Estimates, from a fitted model

Columns: ML-estimated highest optical mode frequency [cm⁻¹]; ML-estimated enthalpy of formation [eV/atom]; ML-estimated volume per atom [Å³]
Fe1.091Y1.758Sm0.15O4: 680, -3.13, 13.3
Mn0.85Ni0.15Al2O4: 780, -3.10, 9.8
Ba3Zn2P6Si4O28: 1300, -2.90, 12.5
V2S5: 550, -0.83, 18.3
C6Se: 1900, 0.31, 12.8
Se4Tl2O9: 830, -0.90, 16.8
AuON: 1400, 0.25, 16.0
CaPbBO3F: 1300, -2.69, 14.2